| crystal | symmetry | theory | predicted band gap [eV] |
|---|---|---|---|
| Y$_{3}$Al$_{17}$Zn$_{2}$Fe$_{3}$ | P2/m | ML-hybrid DFT (HSE06) | 0.00 |
| Al17N18H3 | R3m | ML-DD-r2SCANH | 5.83 |
| Ra4As2O | I4/mmm | ML-G0W0 with spin-orbit coupling | 1.25 |
| NaCaSiAsO$_{6}$ | P$\bar{1}$ | ML-hybrid DFT (HSE06) | 5.33 |
| Ga$_{2}$TeS$_{6}$ | P4$_{2}$/mnm | ML-hybrid DFT (HSE06) | 0.75 |
| TeSe4 | P6cc | ML-hybrid DFT (HSE06) | 0.80 |
| CuTi$_{5}$(PO$_{4}$)$_{6}$ | P1 | ML-hybrid DFT (HSE06) | 1.53 |
| Rb$_{2}$YP$_{2}$S$_{7}$ | C2 | ML-hybrid DFT (HSE06) | 3.27 |
| K2LiSb3O9 | P-3 | ML-hybrid DFT (HSE06) | 4.34 |
| NaTlGa₂S₃ | C2/m | ML-DD-r2SCANH with spin-orbit coupling | 2.41 |
| Ti$_{4}$SiC$_{2}$O | P$\bar{6}$m2 | ML-hybrid DFT (HSE06) | 0.00 |
| Cs$_{2}$FeP$_{2}$O$_{6}$ | C2/m | ML-hybrid DFT (HSE06) | 4.11 |
| NaSbPbBr$_{3}$Cl$_{3}$ | P$\bar{1}$ | ML-hybrid DFT (HSE06) | 3.28 |
| Rb6CoSi8 | P-1 | ML-hybrid DFT (HSE06) | 1.36 |
| BaIn$_{2}$Te$_{4}$ | P6$_{3}$mc | ML-hybrid DFT (HSE06) | 1.11 |
| Mg$_{4}$ScBiS$_{4}$ | Cmce | ML-HSE06 with spin-orbit coupling | 0.81 |